According to ML-r2SCAN+rVV10, monolayer SnSe on VS2 has an energy per unit area to separate the interface into unrelaxed slabs of 0.42 J m-2.
According to ML-r2SCAN+rVV10, monolayer ZrSe2 on HfSiS has an energy per unit area to separate the interface into unrelaxed slabs of 0.27 J m-2.
According to ML-r2SCAN meta-GGA, amorphous Si77La23 oxynitride with 18% N (remark: a learned potential made the glass) has an estimated gap with tail states of 3.59 eV.
According to ML-r2SCAN meta-GGA, Sc2Zn3Ru [P-6m2] has a G-modulus of 44.2 GPa.
At the ML-HSE06 hybrid DFT level, Mn₂Y₂O₅ [Cm] shows an estimated band gap E_g of 3.08 eV.
At the ML-r2SCAN with HSE06 band edges level, Zr on Ti's site in Pb2ZrTiO6 [P4mm] (in the growth that favours it most) (remark: further charges may be stable) shows a formation energy ΔE_f with the Fermi level at the center of the bandgap of 0.08 eV.
According to ML-r2SCAN+rVV10 with HSE06 band edges, Cu₂CdSiTe₄(110) (I-42m) on InGaAs₂(100) (P-4m2) [zincblende (110)] has a valence band step from InGaAs₂ to Cu₂CdSiTe₄ of -0.14 eV.
At the ML model of a dielectric-dependent hybrid+SOC level, the K₀.₅Na₀.₅Ta₀.₅Sb₀.₅O₃/PbHf₀.₅Ti₀.₅O₃ heterojunction grown on PrScO₃(001) (remark: this method failed a lab check) shows a valence band step from PbHf₀.₅Ti₀.₅O₃ to K₀.₅Na₀.₅Ta₀.₅Sb₀.₅O₃ of -1.36 eV.